Estimated by a model fitted to DFT

surrogate r2SCAN predicts that Ti(Si) diffusing via V(Si) [-4] in SiC (4H) has an energy barrier for diffusion (excluding formation) of 3.52 eV.
ML-HSE06 predicts that a nearest-neighbor pair of a V_Ga vacancy and copper substituting for gallium in β-Ga2O3 (C2/m) (remark: shallow levels aren't counted) has a thermodynamic charge transition level (+2/+1) from the valence band of 0.43 eV.
ML-estimated HSE06 gives Be on the Hf sublattice as a nearest neighbour of the Hf_i defect in monoclinic HfO2 (P21/c) (remark: shallow levels aren't counted) a thermodynamic charge transition level (0/-1) from the valence band of 5.23 eV.
ML-HSE06 gives a complex of a single K atom replacing Sn and substitutional As on the Sn site at nearest-neighbour separation in litharge-type SnO a binding energy (positive if they attract) (As_Sn(+1) + K_Sn(-1) → As_Sn–K_Sn(0)) of 0.56 eV.
ML-estimated r2SCAN gives the +1 state of Au atom at an interstitial site in CdTe (zinc-blende) a migration barrier of 0.48 eV.
ML-predicted HSE06 predicts that As substituting for N paired with substitutional Sn on the Al sublattice in 2H-AlN has a binding energy of the complex formed via As_N(+3) + Sn_Al(+1) → As_N–Sn_Al(+4) of -1.23 eV.
ML-estimated HSE06 predicts that a substitutional Pt dopant adjacent to a vanadium interstitial in c-elemental silicon has a complex binding energy (positive if bound) for Pt_Si⁰ + vanadiumᵢ⁺ → (Pt_Si-vanadiumᵢ)⁺ of 1.24 eV.
estimated HSE06 predicts that the 0 state of vacancy-assisted Nb on Mg sites (with V_Mg) in rock-salt MgO has an energy barrier for diffusion (excluding formation) of 3.38 eV.
ML-predicted HSE06 predicts that B on Ga's site next to interstitial C in wurtzite GaN (P63mc) (remark: shallow levels aren't counted) has a +2/+1 ionization level above the VBM of 1.5 eV.
ML-HSE06 predicts that a C_La substitution next to substitutional C on the O sublattice in rhombohedral LaAlO3 has a binding energy of the pair in charge state +3 of 3.63 eV.
ML-HSE06 predicts that the Mg_C-F_i complex in diamond (remark: shallow levels aren't counted) has a ε(+1/0) above the valence band maximum of 0.22 eV.
estimated HSE06 predicts that the Li_Zr substitutional defect and Sc occupying one Zr site on neighbouring sites in monoclinic ZrO2 (remark: shallow levels aren't counted) has a ε(-1/-2) − E_V of 1.42 eV.